Learned estimates of DFT results for materials that may not exist.

Compound  Space group  Case  Functional  Remark  Result
AgPd2Al5O10H2  R-3m  -  ML-r²SCAN  -  formation energy -2.31 eV/atom
bilayer TaTe2  -  -  ML-r2SCAN+rVV10  this method failed a lab check  work of separation 0.413 J/m²
Ta12Lu4O35Se  Cm, #8  -  ML-r²SCAN  without LO-TO splitting  highest zone-center phonon frequency 938 cm-1
Ni2Si/O-terminated diamond(111)  -  -  ML-r2SCAN with HSE06 band edges  this method failed a lab check  electron barrier 3.29 eV
Cs4RbCa4  I4/m  -  ML-HSE  -  estimated band gap 0.00 eV
rhombohedral MgPSe3(0001) on top of cubic MgAl2O4(110)  -  -  ML-r2SCAN+rVV10 with HSE06 band edges  -  valence offset (film less substrate) 1.18 eV
VMn2NaF8  Cmmm, #65  -  ML-r2SCAN+U  -  bulk modulus 84 GPa
Mo5N4(001)  Pmmn, #59  -  ML-GGA-PBEsol  -  surface energy 2.46 J/m2
Sc2Si2O7  C2/m  Al on Si's site  ML-r2SCAN with HSE06 band edges  further charges may be stable  transition level above valence band (0/-1) 1.26 eV
TiSn7O16  Immm  Ni on Sn's site, in the growth that favours it most  ML-r2SCAN with HSE06 band edges  further charges may be stable  formation energy with Fermi level in mid gap 1.83 eV
AgCr2LiSe4O12  P3, #143  Mg_Se  ML-r²SCAN  further charges may be stable  transition level above valence band (0/-1) 1.37 eV
CdZrO3  Pnma  -  ML-r²SCAN  -  electronic permittivity by r2SCAN 4.95
CdNaBO3  P-1, #2  -  ML-r²SCAN  -  mean lattice thermal conductivity with one isotope of each element at 300 K by the Boltzmann equation in r2SCAN 3.06 W/(m K)
amorphous Ge45Y40Hf15 oxide  -  -  ML-r²SCAN  a learned potential made the glass  static dielectric constant 13.8
tetragonal Cs2HgO2(001) on top of cubic GaAs(100)  -  -  ML-r2SCAN+rVV10 with HSE06 band edges  -  valence offset (film less substrate) -1.94 eV
largely disordered CdHf/a-HfO2 gate stack, with 7 O/nm² at the interface  -  -  ML-r²SCAN  a learned potential made the glass  unrelaxed work of separation 3.82 J/m²
Ru4CrCa23O32(001)  P2/m, #10  -  ML-r²SCAN  -  surface energy 0.84 J/m2
1L-SnSe2 contacted by AuAl2(111)  -  -  ML-r2SCAN+rVV10 with HSE06 band edges  this method failed a lab check  electron barrier 0.07 eV
ZnCdS (31.25% Zn)/Ge heterostructure, strained to InP (110)  -  -  ML-HSE06+SOC  this method failed a lab check  hole barrier from the first layer into the second -1.94 eV
Ti  P63/mmc  dilute W solute  ML-r²SCAN  -  heat of solution from its element 0.75 eV
amorphous As88Y12 oxide  -  -  ML-HSE  a learned potential made the glass  estimated gap with tail states 4.44 eV
hexagonal Ho(10-10) grown on cubic Cs2PbCl6(111)  -  -  ML-r2SCAN+rVV10  this method failed a lab check  work of separation 3.84 J/m²
ZnMgSiO4  R-3, #148  -  ML-r²SCAN  -  bulk modulus 123 GPa
SrB3O6H  Pna2_1, #33  -  ML-r²SCAN  -  static dielectric constant 6.9
Pt2Pd2NiTi  Pmc2_1, #26  -  ML-r²SCAN  -  bulk modulus 215 GPa
MoSr3O6  R-3, #148  V_O, at the chemical potential limit most favorable to the defect  ML-r2SCAN with HSE06 band edges  further charges may be stable  formation energy with Fermi level in mid gap -0.91 eV
Ni4Ti3As4  I-42m, #121  -  ML-HSE  -  estimated band gap 1.18 eV
SiAsSe  P2_1/c, #14  -  ML-r²SCAN  -  mean electron effective mass 0.61 m_e
La3BaAs3S  P2/m, #10  -  ML-r²SCAN  -  estimated band gap 0.20 eV
Rb2Se3  Cmc21  -  ML-r2SCAN+rVV10  -  mean electron effective mass 0.47 m_e
VRh3/c-BN(110)  -  -  ML-r²SCAN  -  interface energy 3.77 J/m²
Cd2MgS3  P1, #1  S_Cd  ML-r2SCAN+rVV10 with HSE06 band edges  further charges may be stable  transition level above valence band (+1/0) 0.87 eV